## ML PdSe2 contacted by Ni(111)
ML-r2SCAN+rVV10 results
unrelaxed work of adhesion: 2.60 J m⁻²

## ML SnS contacted by Cr(110)
ML-r2SCAN+rVV10 results
unrelaxed work of adhesion: 4.24 J m⁻²

## ML MoSi2N4 contacted by NbN(100)
ML-r2SCAN+rVV10 results
unrelaxed work of adhesion: 0.66 J m⁻²

## monolayer α-In2Se3 (tetrahedral In down) on Al(110)
ML-r2SCAN+rVV10 results
unrelaxed work of adhesion: 0.71 J m⁻²

## ML α-In2Se3 (octahedral In down) contacted by Mo(111)
ML-r2SCAN+rVV10 results
unrelaxed work of adhesion: 4.28 J m⁻²

## ML MoS2 contacted by Mo(110)
ML-r2SCAN+rVV10 results
unrelaxed work of adhesion: 1.93 J m⁻²

## ML BiOBr contacted by TiS2
ML-r2SCAN+rVV10 results
unrelaxed work of adhesion: 0.23 J m⁻²

## ML WSSe (S side down) contacted by Rh(111)
ML-r2SCAN+rVV10 results
unrelaxed work of adhesion: 1.43 J m⁻²

## ML arsenene contacted by Tl(10-10)
ML-r2SCAN+rVV10 results
unrelaxed work of adhesion: 0.42 J m⁻²

## ML α-In2Se3 (octahedral In down) contacted by NiSi2(111)
ML-r2SCAN+rVV10 results
unrelaxed work of adhesion: 0.80 J m⁻²

## ML PdS2 contacted by Cu(111)
ML-r2SCAN+rVV10 results
unrelaxed work of adhesion: 1.29 J m⁻²

## ML WS2 contacted by Ag(110)
ML-r2SCAN+rVV10 results
unrelaxed work of adhesion: 0.70 J m⁻²